Estimates for ideal, clean interfaces

With estimated r2SCAN+rVV10, we obtain for a film of Cu3NbS4(100) on Bi2TeO6(010) a work per unit area to separate the interface into two free surfaces of 0.77 J/m2. Calculations on Pm-3m NiAl(111) on R-3m SmSI(0001) with estimated r2SCAN+rVV10 (remark: this method failed a lab check: work of separation) yield a work per unit area to separate the interface into two free surfaces of 0.53 J/m2. Calculations on a film of TiB(210) on KCl(100) with estimated r2SCAN+rVV10 (remark: this method failed a lab check: work of separation) yield a work per unit area to separate the interface into two free surfaces of 0.73 J/m2. Calculations on a film of SrGa4(101) on NiSi(111) with estimated r2SCAN+rVV10 yield a work per unit area to separate the interface into two free surfaces of 2.39 J/m2. With estimated r2SCAN+rVV10, we obtain for a film of Nb(110) on ScAuSn(100) (remark: this method failed a lab check: work of separation) a work per unit area to separate the interface into two free surfaces of 2.58 J/m2. With estimated r2SCAN+rVV10, we obtain for a film of Mo2GaC(0001) on VIr3(100) a work per unit area to separate the interface into two free surfaces of 6.71 J/m2. With estimated r2SCAN+rVV10, we obtain for a film of Rb2Te(111) on B6P(0001) a work per unit area to separate the interface into two free surfaces of 0.69 J/m2. Calculations on a film of ScBO3(10-11) on Ca2Sn(100) with estimated r2SCAN+rVV10 yield a work per unit area to separate the interface into two free surfaces of 1.16 J/m2. Calculations on Pm-3m BaMoO3(111) on R-3m Sb(0001) with estimated r2SCAN+rVV10 yield a work per unit area to separate the interface into two free surfaces of 1.33 J/m2. With estimated r2SCAN+rVV10, we obtain for a film of LuIr2(111) on MnPS3(001) (remark: this method failed a lab check: work of separation) a work per unit area to separate the interface into two free surfaces of 1.86 J/m2. Calculations on a film of ScTaO4(010) on BeSiN2(010) with estimated r2SCAN+rVV10 yield a work per unit area to separate the interface into two free surfaces of 2.59 J/m2. With estimated r2SCAN+rVV10, we obtain for I4/mcm W5Si3(100) on I4/mmm In(110) a work per unit area to separate the interface into two free surfaces of 2.25 J/m2. With estimated r2SCAN+rVV10, we obtain for a film of SnSe(100) (Pnma) on Y2SiO5(11-1) a work per unit area to separate the interface into two free surfaces of 0.69 J/m2. With estimated r2SCAN+rVV10, we obtain for a film of PdGa(111) on BaSiF6(11-20) (remark: this method failed a lab check: work of separation) a work per unit area to separate the interface into two free surfaces of 0.32 J/m2. Calculations on Cu3Au(111) bonded to BaO-terminated cubic perovskite-type BaSnO3(001) with estimated r2SCAN+rVV10 (remark: this method failed a lab check: a work of adhesion's change between two substrates) yield a reversible work per unit area to separate the interface into two free surfaces of 0.87 J/m2. With estimated r2SCAN+rVV10, we obtain for a film of Ti3Al(0001) on TiB(101) a work per unit area to separate the interface into two free surfaces of 4.57 J/m2.